Neural-network predictions for known or invented materials (not first-principles results)

A Vac(Si)^{×} center in ZrTiSi2Rh4C3 in P4mm, #99 was studied in ML-DFT (r2SCAN), where its total magnetic moment change ΔM upon vacancy formation equals 0.000 μ_B.
A neutral La vacancy in LaSbSe in C2/m was studied in ML-r²SCAN+rVV10, where its total magnetic moment change ΔM upon vacancy formation equals -0.004 μ_B.
A Vac(O)^{×} center in AgPd(SO4)2 in P-1, #2 was studied in ML-DFT (r2SCAN), where its total magnetic moment change ΔM upon vacancy formation equals 0.007 μ_B.
A neutral O vacancy in AcTa4O6 in P4/mmm was studied in ML-DFT (r2SCAN), where its total magnetic moment change ΔM upon vacancy formation equals 0.003 μ_B.
Within ML-DFT (r2SCAN), a Vac(Se)^{×} center in KMo6Se8 in R-3, #148 is found to have a total magnetic moment change ΔM upon vacancy formation of 0.002 μ_B.
A Vac(O)^{×} center in LaCu3Sc2O6 in P-62m, #189 was studied in ML-DFT (r2SCAN), where its total magnetic moment change ΔM upon vacancy formation equals 0.000 μ_B.
A neutral O vacancy in Sr7MgMn4Fe4O24 in R3m was studied in ML-r²SCAN+U, where its total magnetic moment change ΔM upon vacancy formation equals 2.044 μ_B.
A neutral O vacancy in Ba5Bi2O2 in Ima2 was studied in ML-DFT (r2SCAN), where its total magnetic moment change ΔM upon vacancy formation equals 0.002 μ_B.
Within ML-DFT (r2SCAN), a Vac(Sr)^{×} center in Pd2SrBi in Fm-3m, #225 is found to have a total magnetic moment change ΔM upon vacancy formation of -0.002 μ_B.
A neutral O vacancy in Ba7PdV6O21Cl4 in Cmcm was studied in ML-r²SCAN+U, where its total magnetic moment change ΔM upon vacancy formation equals -0.004 μ_B.
A Vac(Zn)^{×} center in ZnPd2Cu in P4/mmm, #123 was studied in ML-DFT (r2SCAN), where its total magnetic moment change ΔM upon vacancy formation equals 0.000 μ_B.
Within ML-DFT (r2SCAN), a Vac(N)^{×} center in ZrHfInN in P6_3mc, #186 is found to have a total magnetic moment change ΔM upon vacancy formation of 0.000 μ_B.